Estimates from a network trained on simulations:

With ML-HSE06, we obtain for AlLa2N3 (10-1) in P2_1/c (from the bulk band edges) an ionisation energy of 3.16 eV. Calculations on TiHf2O5 (1-14) in P1 (from the bulk band edges) with ML-r2SCAN+U yield an ionisation energy of 3.53 eV. Calculations on Ba3SbP (001) in Pnma (from the bulk band edges) with ML-r2SCAN+rVV10 yield an ionisation energy of 2.51 eV. With ML-HSE06, we obtain for ZnSrF4 (110) in Cmc2_1 (from the bulk band edges) an ionisation energy of 8.34 eV. With ML-r2SCAN+rVV10, we obtain for Ag2CaTe2 (100) in Pnma (from the bulk band edges) an ionisation energy of 4.46 eV. Calculations on the (11-2) surface of SrNi(CN)4·5H2O in C2/m (from the bulk band edges) with ML-r2SCAN+rVV10 yield an ionisation energy of 6.35 eV. With ML-r2SCAN, we obtain for lanarkite-type Pb2O5Se (11-3) (from the bulk band edges) an ionisation energy of 6.59 eV. With ML-HSE06, we obtain for Rb3TeSe2 (10-10) in P-62m (from the bulk band edges) an ionisation energy of 3.72 eV. With ML-r2SCAN+U, we obtain for CrSiF6 (010) in Fdd2 (from the bulk band edges) an ionisation energy of 6.57 eV. Calculations on CeSiSe3 (010) in Pna2_1 (from the bulk band edges) with ML-HSE06 yield an ionisation energy of 5.79 eV. With ML-HSE06, we obtain for the (201) surface of GaAlO3 in C2/m (from the bulk band edges) an ionisation energy of 8.88 eV. Calculations on the (100) surface of Li5AlF8 in P4332 (from the bulk band edges) with ML-HSE06 yield an ionisation energy of 9.71 eV. Calculations on the (100) surface of BaMg3CdTe5 in P213 (from the bulk band edges) with ML-HSE06 yield an ionisation energy of 5.90 eV. Calculations on Ca3GeO (001) in Imma (from the bulk band edges) with ML-r2SCAN yield an ionisation energy of 1.73 eV. Calculations on Ga3AgAs2O2 (114) in P-4m2 (from the bulk band edges) with ML-HSE06 yield an ionisation energy of 5.37 eV. With ML-HSE06, we obtain for IrNaO2 (01-12) in R-3m (from the bulk band edges) an ionisation energy of 4.32 eV. Calculations on AlBeCdAgS4 (100) in Pc (from the bulk band edges) with ML-r2SCAN+rVV10 yield an ionisation energy of 6.48 eV. With ML-r2SCAN+U+rVV10, we obtain for TiMnBi2F8 (01-1) in P-1 (from the bulk band edges) an ionisation energy of 4.66 eV. With ML-HSE06, we obtain for CdNa2CsCl5 (011) in P2_1 (from the bulk band edges) an ionisation energy of 7.51 eV. With ML-HSE06, we obtain for MoGa2O6 (100) in P2/c (from the bulk band edges) an ionisation energy of 9.33 eV. Calculations on Mg3Tl2Te4 (211) in Ibam (from the bulk band edges) with ML-HSE06 yield an ionisation energy of 5.37 eV. Calculations on CdBaH4 (100) in Cmcm (from the bulk band edges) with ML-r2SCAN yield an ionisation energy of 4.76 eV. Calculations on WMo2Rb2N8 (110) in I4_1/amd (from the bulk band edges) with ML-HSE06 yield an ionisation energy of 5.02 eV. Calculations on vanadium antimonate (13-1) in C2/c (from the bulk band edges) with ML-r2SCAN yield an ionisation energy of 6.88 eV.